Estimates, from a fitted model

ML-estimated volume per atom [Å³]:
SmTeH2NO7 (Pbcn, No. 60), 11.9
NiO2Rb3, 24
EuRu2Si2, 17.4
Ba2DyAlTe5, 35
CsLi5Se3, 22
Na2MgFe(CN)6 (Fm-3m, No. 225), 15.1
SiH11C4Br, 11.4
RbSiSbO5 (Pna21, No. 33), 14.3
Cs2H8C6SeN4O6, 13.0
VP3Pb2O11, 13.2
S5Ge3, 24
BaYLiTe3, 32
P21/c RbBaAlGe3O9, 15.9
CoSb2.8As0.2, 23
BaNbF7, 14.5
Ba0.9955Pr0.003Ti0.18Zr0.82O3, 14.4
AlZn3 (Pm-3m, No. 221), 15.4
Yb6Ti4Al42.9Sn0.1, 17.8
Sr6Eu5Sn9, 34
Ba2CuTe0.8Mo0.2O6, 13.7
Rb2H2IrBr4O2, 24
EuZr, 32
NiAg7, 16.3
Sm5Ge3O13, 14.4